{"compound": "junction between Si1−xGex (x = 0.25) and Si1−xGex (x = 0.46875) on Sn(110)", "method": "ML-HSE06 + spin-orbit coupling", "remark": "this method failed a lab check", "valence band lineup (Si0.75Ge0.25 measured from Si0.53125Ge0.46875) [eV]": -0.10}
{"compound": "Cd2Ge2AsN3", "space_group": "C2, monoclinic", "system": "interstitial hydrogen", "method": "an ML model of the study of a defect (r²SCAN, against HSE06's band edges)", "remark": "further charges may be stable", "defect formation energy for a midgap Fermi level, minimized over the allowed atomic chemical potentials [eV]": 0.44}
{"compound": "Ag2Al", "space_group": "P21/m", "method": "ML-r2SCAN meta-GGA", "estimated energy band gap [eV]": 0.00}
{"compound": "CuK2P3S9", "space_group": "P21/c, monoclinic", "method": "ML-r²SCAN+rVV10", "compression modulus [GPa]": 17.4}